Machine-learning estimates, not calculations

zinc-blende SiGe, complex of O on the Ge site and Se on the Ge site, ordered alloy structure
functional: surrogate HSE06
pairing energy (> 0 is attractive) for neutral defects: 1.49 eV

C [Fd-3m], As on C's site next to Na on C's site
functional: estimated HSE06
pairing energy (> 0 is attractive) for As_C[+] + Na_C[3−] → (As_C–Na_C)[2−]: 3.62 eV

baddeleyite (zirconia), complex of Cl on the O site and P on the O site
functional: ML-estimated HSE06
pairing energy (> 0 is attractive) for Cl_O[0] + P_O[−] → (Cl_O–P_O)[−]: 0.44 eV

2H-tungsten diselenide, complex of Ge on the W site and Ti on the W site
functional: estimated HSE06
pairing energy (> 0 is attractive) for Ge_W[0] + Ti_W[−] → (Ge_W–Ti_W)[−]: 0.07 eV

4H-silicon carbide [P63mc, hexagonal], complex of Sn on the C site and F in an interstitial position
functional: ML-predicted HSE06
pairing energy (> 0 is attractive) for Sn_C[2+] + F_i[+] → (Sn_C–F_i)[3+]: 0.75 eV

monoclinic HfO2 [P21/c], Be on Hf's site next to interstitial Ni
functional: surrogate HSE06
pairing energy (> 0 is attractive) for Be_Hf[0] + Ni_i[2+] → (Be_Hf–Ni_i)[2+]: 2.26 eV

rutile GeO2 [P42/mnm], As on Ge's site next to Zn on Ge's site
functional: estimated HSE06
pairing energy (> 0 is attractive) for E_F at the VBM: 0.11 eV

β-silicon nitride, complex of S on the N site and Na in an interstitial position
functional: ML-HSE06
pairing energy (> 0 is attractive) for neutral defects: 2.24 eV

romarchite (tin monoxide), complex of Ge on the Sn site and Te on the O site
functional: surrogate HSE06
pairing energy (> 0 is attractive) for neutral defects: 0.2 eV

alpha-alumina [R-3c, rhombohedral], complex of C on the O site and Cu in an interstitial position
functional: estimated HSE06
pairing energy (> 0 is attractive) for C_O[2−] + Cu_i[−] → (C_O–Cu_i)[3−]: 0.75 eV

monoclinic HZO (HfZrO4) [Pc, monoclinic], complex of F on the O site and Si on the Hf site, ordered alloy structure
functional: ML-estimated HSE06
pairing energy (> 0 is attractive) for F_O[+] + Si_Hf[2−] → (F_O–Si_Hf)[−]: 0.69 eV

silicon-I, complex of a substitutional Sb atom and Fe in an interstitial position
functional: estimated HSE06
pairing energy (> 0 is attractive) for Sb_Si[+] + Fe_i[0] → (Sb_Si–Fe_i)[+]: 0 eV

sinoite (disilicon dinitride oxide), complex of antisite O on the Si sublattice and Na in an interstitial position
functional: ML-predicted HSE06
pairing energy (> 0 is attractive) for neutral defects: 4.26 eV

wurtzite gallium nitride, complex of C on the Ga site and a native Ga interstitial
functional: estimated HSE06
pairing energy (> 0 is attractive) for E_F at the CBM: 4.29 eV

anatase TiO2 [I41/amd], vacancy of O next to interstitial C
functional: ML-HSE06
pairing energy (> 0 is attractive) for V_O[2+] + C_i[2+] → (V_O–C_i)[4+]: 0.33 eV

zircon-type hafnium silicate, complex of B on the Si site and Ge on the Si site
functional: estimated HSE06
pairing energy (> 0 is attractive) for B_Si[+] + Ge_Si[0] → (B_Si–Ge_Si)[+]: 0.24 eV

hexagonal boron nitride, complex of O on the N site and Y on the B site
functional: estimated HSE06
pairing energy (> 0 is attractive) for O_N[0] + Y_B[0] → (O_N–Y_B)[0]: 3.02 eV

zinc-blende gallium phosphide [F-43m, cubic], complex of W on the Ga site and Cu in an interstitial position
functional: ML-HSE06
pairing energy (> 0 is attractive) for W_Ga[0] + Cu_i[+] → (W_Ga–Cu_i)[+]: 0.41 eV

monoclinic IGZO (InGaZnO4) [P2/m, monoclinic], complex of Be on the In site and Sr on the In site, ordered alloy structure
functional: ML-predicted HSE06
pairing energy (> 0 is attractive) for E_F at midgap: -0.03 eV

wurtzite aluminum nitride [P63mc, hexagonal], complex of Hf on the Al site and antisite N on the Al sublattice
functional: ML-estimated HSE06
pairing energy (> 0 is attractive) for Hf_Al[+] + N_Al[+] → (Hf_Al–N_Al)[2+]: 0.1 eV

rhombohedral lanthanum aluminate [R-3c, rhombohedral], complex of Zn on the La site and N in an interstitial position
functional: estimated HSE06
pairing energy (> 0 is attractive) for Zn_La[−] + N_i[+] → (Zn_La–N_i)[0]: 1.23 eV

molybdenite (molybdenum disulfide) [P63/mmc, hexagonal], complex of Hf on the Mo site and Ni in an interstitial position
functional: ML-HSE06
pairing energy (> 0 is attractive) for E_F at the VBM: 0.7 eV

zinc-blende GaAs [F-43m], Cu on Ga's site next to interstitial vanadium (V, which isn't a vacancy)
functional: estimated HSE06
pairing energy (> 0 is attractive) for E_F at the VBM: 1.08 eV

α-quartz silica [P3221, trigonal], complex of Ca on the Si site and Li in an interstitial position
functional: ML-HSE06
pairing energy (> 0 is attractive) for neutral defects: 7.06 eV